These calculated values have been blurred a little, so none is exact

Calculations on O substituting for N in beta-Si3N4 with approximate HSE06 (remark: the host may rearrange around O_N(-1); the host may rearrange around O_N(-3); some electrons of O_N(-3) may be the host's own) yield a (-1/-3) level measured from the valence band maximum of 5.09 eV.
With approximate HSE06, we obtain for Pd in place of one Si atom in diamond cubic Si (space group Fd-3m) a transition level for +2/+1 relative to the VBM of 0.01 eV.
Calculations on a single In atom replacing Ga with N at an interstitial site as its nearest neighbour in wurtzite GaN (space group P63mc) with approximate HSE06 yield a E(+2/+1) − E_VBM of 0.53 eV.
With approximate HSE06, we obtain for a single H interstitial with a vacancy left by a missing Si atom as its nearest neighbour in 4H-SiC (remark: v_Si–H_i can rearrange into a lower defect) a 0/-1 charge-state transition energy above the VBM of 1.3 eV.
With approximate HSE06, we obtain for fluorine in place of one oxygen atom paired with a scandium atom occupying a magnesium site in rock-salt MgO (remark: at or just beyond a band edge in HSE06) a transition level above valence band (0/-1) of 6.54 eV.
With approximate HSE06, we obtain for the Al_Hf-N_O pair in Hf0.5Zr0.5O2 in hafnia's polar orthorhombic form, with Hf and Zr in alternate (001) planes a transition level above valence band (+3/+1) of 2.02 eV.
With approximate HSE06, we obtain for Si at a site normally held by Al paired with Zr substituting for Al at nearest-neighbour distance in α-Al2O3 a ε(+2/0) above the valence band maximum of 5.15 eV.
With approximate HSE06, we obtain for substitutional Y on the Hf site in the first coordination shell of Sr substituting for Hf in m-HfO2 (remark: the host may rearrange around Sr_Hf–Y_Hf(-1)) a -1/-3 thermodynamic level (from VBM) of 1.45 eV.